Task: estimate the ML-r²SCAN result for Rb2SnZn(041) (space group Cmcm).
Answer: VBM depth below vacuum 2.07 eV

Q: What does ML-r²SCAN give for Ir3Mg2Zn3 (space group Amm2)?
A: The ΔHf is -0.29 eV atom⁻¹.

Task: estimate the ML-r2SCAN with HSE06's shift result for melt-quenched amorphous Sb22Se46S32 (at.%) (remark: a learned potential made the glass; this method failed a lab check).
Answer: estimated Tauc-plot optical bandgap 1.37 eV

Q: What does ML-r2SCAN with HSE06 band edges give for Ta2B on ZnO(000-1) (remark: this method failed a lab check)?
A: The ΦBn is 0.08 eV.

Q: What does ML-r²SCAN give for CCoGaLa2 (space group P4/mmm)?
A: The ΔHf is -0.32 eV atom⁻¹.

Task: estimate the ML-LDA result for Ca2ErHg3(11-20) (space group P-3m1).
Answer: workfunction 3.56 eV

Task: estimate the ML-HSE06 result for the (210) surface of LiH (space group Fm-3m) (from the bulk band edges).
Answer: VBM depth below vacuum 5.43 eV

Task: estimate the ML-r2SCAN+rVV10 with HSE06 band edges result for a rhodium(III) sulfide (100)/strontium molybdate (001) heterostructure.
Answer: valence band lineup (film measured from the substrate) 3.43 eV

Q: What does ML-r2SCAN+U give for CaTe4Ti2 (space group Cmce)?
A: The electron effective mass is 1.40 m_e.

Q: What does ML-r²SCAN give for GeNaSn3(101) (space group P4/mmm)?
A: The surface energy σ is 0.37 J m-2.

Q: What does ML-r2SCAN with HSE06 band edges give for Cl on O's site in HfSiO4 (space group I41/amd) (in the growth that favours it most) (remark: further charges may be stable)?
A: The energy of defect formation with the Fermi level at the gap centre is 2.55 eV.

Q: What does ML-r2SCAN+D3 give for melt-quenched amorphous Sb36Te12Se52 (at.%) (remark: a learned potential made the glass)?
A: The estimated electronic band gap ignoring tail states is 1.22 eV.

Q: What does ML-r²SCAN give for Sn and Zn on each other's sites in CaSn2Zn2 (space group P4/nmm) (charge: 0)?
A: The formation energy of a close antisite pair is 0.63 eV.

Q: What does ML-r²SCAN give for V solute in Rh at 500 K?
A: The grain boundary segregation free energy is -0.13 eV.

Q: What does ML-RPBE give for Be2Fe3Li3(0001) (space group P-62m)?
A: The Ead of S using RPBE is -2.46 eV.

Task: estimate the ML-r2SCAN+rVV10 with HSE06 band edges result for a triiron silicide (111)/hexagonal boron nitride (0001) Schottky contact (remark: this method failed a lab check).
Answer: ΦBn 1.82 eV

Task: estimate the ML-r²SCAN result for Ge2MnNiTi (space group I-4m2).
Answer: unscreened plasma frequency 2.53 eV

Q: What does ML-HSE06 give for Ba10O19Rb2Si4(100) (space group P4/m) (from the bulk band edges)?
A: The VBM depth below vacuum is 3.92 eV.

Task: estimate the ML-r2SCAN+rVV10 with HSE06 band edges result for a Zr3AlN(001)/calcium scandate (100) Schottky contact (remark: this method failed a lab check).
Answer: ΦBn 1.20 eV

Q: What does ML-r²SCAN give for Pb4Zr3SnO12 (space group Cm) (remark: without LO-TO splitting)?
A: The top zone-centre optical mode is 756 1/cm.

Task: estimate the ML-HSE06 + spin-orbit coupling result for In0.5Al0.5P/In0.125Ga0.875As on Ge(110) (remark: this method failed a lab check).
Answer: conduction band lineup (second layer measured from the first layer) -0.25 eV

Q: What does ML-HSE06 give for amorphous Al59Si29La12 oxide (remark: a learned potential made the glass)?
A: The estimated band gap including tail states is 5.52 eV.

Q: What does ML-r²SCAN give for a-Ta65Ti23Ni12 (at.%) (remark: a learned potential made the glass)?
A: The density is 13.18 g/cc.

Q: What does ML-r²SCAN give for the (01-12) surface of Ti6Ni6Te3Se8 (space group R3)?
A: The workfunction is 4.59 eV.